# Learned estimates of DFT results

Bi₁₂GeP₂Y₁₅ in I4/m was studied in ML-r²SCAN+rVV10, where its Drude plasma energy ħΩ_p equals 2.24 eV. Within ML-r²SCAN+rVV10, amorphous 72Al₂O₃-15La₂O₃-13.1SiO₂ (mol%) (remark: a learned potential made the glass) is found to have a Young modulus of 122 GPa. PuBr₃ (plutonium tribromide) in P6₃/mmc was studied in ML-HSE, where its high-frequency dielectric constant equals 4.07. YErTi3SeO12 in P212121 was studied in ML-HSE (remark: 4f levels left out), where its estimated E_gap equals 4.15 eV. Within ML-r²SCAN, CPdZr₂ in Cmcm is found to have a bulk resistivity at room temperature of 42.4 μΩ cm. Within ML-HSE, MnNiO₇P₂ in C2 is found to have a high-frequency dielectric constant of 3.03. Within ML-r²SCAN, Au₄CaSb₂ in Pnma is found to have a ΔHf of -0.36 eV per atom. Within ML-GW (G0W0 from r²SCAN), AsGeTe₃ in R-3 is found to have an estimated E_gap of 0.78 eV. Within ML-r²SCAN on a learned potential's paths, Mgᵢ diffusion in Mg₂N₄Si in P-4 (ion charge: 3, path: the easiest) is found to have an E_mig of 0.71 eV. Within ML-r²SCAN+rVV10, amorphous 83.9HfO₂-6.5Lu₂O₃-8.6TiO₂-1.1Ta₂O₅ (mol%) (remark: a learned potential made the glass) is found to have a ΔEf of -3.70 eV per atom. Within ML-r²SCAN, CuNiPt₂ in I4/mmm is found to have an estimated E_gap of 0.00 eV. Within ML-HSE06+SOC, the Ge₀.₂₁₈₇₅Si₀.₇₈₁₂₅/GaSb₀.₅As₀.₅ heterojunction grown on InP(110) (remark: this method failed a lab check) is found to have a band offset VBM(Si₀.₇₈₁₂₅Ge₀.₂₁₈₇₅) − VBM(GaAs₀.₅Sb₀.₅) of -0.16 eV. ZrO₂ with a crystalline Ta₃ZrN₄ overlayer, with 7 O/nm² at the interface was studied in ML-r²SCAN (remark: a learned potential made the glass; this method failed a lab check), where its effective metal work function equals 4.45 eV. tetragonal FePt(101) on a ferroelectric orthorhombic HfO₂(100) substrate was studied in ML-r²SCAN+rVV10 with HSE06 band edges (remark: this method failed a lab check), where its electron barrier height equals 2.03 eV. a CrB/Si(111) Schottky junction, with As segregated at the interface was studied in ML-r²SCAN, where its interfacial energy equals 1.49 J m⁻². Within ML-r²SCAN+rVV10, BaCdGeS₄ in Fdd2 is found to have an εs of 9.5. Within ML-PBEsol+SOC, Ag₄OPdSb₂Se in P2/c is found to have a bulk resistivity at room temperature of 57 μΩ cm. rhombohedral PdCoO₂(0001) on a rhombohedral MgTiO₃(0001) substrate, lattice match 3 was studied in ML-r²SCAN+rVV10 with HSE06 band edges (remark: this method failed a lab check), where its electron barrier height equals 0.60 eV. Within ML-r²SCAN, CuGaP₂Sr in P2₁/c is found to have a shear modulus G of 43.5 GPa. a-As₂₆Se₆₀S₁₄ was studied in ML-r²SCAN+D3 (remark: a learned potential made the glass), where its formation energy E_f equals 0.02 eV per atom. Within ML-r²SCAN+rVV10, Ag(001) on top of LaPO₄(010) (remark: this method failed a lab check) is found to have a reversible work per unit area to separate the interface into two free surfaces of 0.51 J m⁻². the Ag₀.₅K₀.₅NbO₃/YGaO₃ heterojunction grown on La₀.₅Y₀.₅Ga₀.₅Sc₀.₅O₃(001) was studied in an ML model of a dielectric-dependent hybrid+SOC (remark: this method failed a lab check), where its band offset VBM(K₀.₅Ag₀.₅NbO₃) − VBM(YGaO₃) equals 0.62 eV. K₂PO₃F (potassium monofluorophosphate) in Pnma was studied in ML-r²SCAN and HSE06, where its high-frequency dielectric constant equals 2.13. Mn2GeF6 in P-31m was studied in ML-r²SCAN, where its shear modulus G equals 23.2 GPa.